# Surrogate-model predictions for real and hypothetical materials (not simulated directly)

Calculations on the (100) BaSrCoN2 surface [C2/m] with ML-r2SCAN yield a valence band maximum below the vacuum level of 1.75 eV.

With ML-r2SCAN+D4, we obtain for La5Pt2Mn3Sb2 [P-3m1] a modulus of rigidity (G) of 27.3 GPa.

With ML-r2SCAN+rVV10 with HSE06 band edges, we obtain for CoPt (101) [P4/mmm]/DyCl3 (001) [Cmcm] (remark: this method failed a lab check; 4f levels left out) a Schottky barrier Φn of 0.94 eV.

With ML-r2SCAN, we obtain for a neutral Ta-site vacancy (V_Ta) in TaFeGe [Pnma] (Ta-rich) a ΔEf of 1.76 eV.